Rough figures, taken from calculations and perturbed at random

approximate HSE06 gives S substituting for O paired with a single Al atom replacing Si at nearest-neighbour distance in α-quartz SiO2 [P3221] (remark: Al_Si–S_O(+3) may not be converged) a transition level above valence band (+3/+2) of 0.62 eV.
approximate HSE06 predicts that Y at a site normally held by Al adjacent to the O_i defect in α-Al2O3 (remark: Y_Al–O_i(-2) is lower with its parts further apart) has a location of ε(0/-2) above the valence band edge of 4.33 eV.
approximate HSE06 gives a single Si atom replacing C with the B_C substitutional defect as its nearest neighbour in 4H-SiC [P63mc] (remark: at or just beyond a band edge in HSE06) an energy of the +2/+1 transition above the valence band top of -0.26 eV.
approximate HSE06 gives a vacant Zn site in ZnTe [F-43m] a location of ε(0/-1) above the valence band edge of 0.38 eV.
approximate HSE06 predicts that O on the As sublattice paired with the Si-on-Ga substitution at nearest-neighbour distance in zinc-blende GaAs (remark: O_As–Si_Ga(-2) has rearranged away from the named sites) has a transition level above valence band (0/-2) of 0.85 eV.
approximate HSE06 predicts that a vacant Hf site adjacent to a single O vacancy in hafnon, HfSiO4 (remark: the host may rearrange around v_Hf–v_O(+3); v_Hf–v_O(+3) may not be converged; the host may rearrange around v_Hf–v_O(+2)) has a (+3/+2) level measured from the valence band maximum of 0.38 eV.
approximate HSE06 predicts that beryllium substituting for gallium next to a gallium vacancy in zinc-blende GaSb has a (-2/-3) level measured from the valence band maximum of 0.48 eV.
approximate HSE06 gives carbon on the nitrogen site in sinoite (Si2N2O) a ε(0/-1) above the valence band maximum of 2.83 eV.
approximate HSE06 predicts that Be substituting for Ga in the first coordination shell of the Ga vacancy in wurtzite GaN [P63mc] (remark: Be_Ga–v_Ga(+1) can rearrange into a lower defect; the host may rearrange around Be_Ga–v_Ga(+1); Be_Ga–v_Ga(0) can rearrange into a lower defect; Be_Ga–v_Ga can rearrange into a lower defect) has an energy of the +1/0 transition above the valence band top of 0.75 eV.
approximate HSE06 gives a nearest-neighbor pair of a missing O atom and N at an O site in cubic Sc2O3 [Ia-3] a ε(0/-1) referenced to the valence band edge of 4.45 eV.
approximate HSE06 predicts that a vacant W site beside Mo in place of one W atom in 2H-WSe2 (remark: at or just beyond a band edge in HSE06) has a ε(+1/0) − E_V of 0.23 eV.
approximate HSE06 predicts that Al on Sn's site next to Ta on Sn's site in rutile SnO2 [P42/mnm] has a +1/0 level, VBM-referenced of 0.55 eV.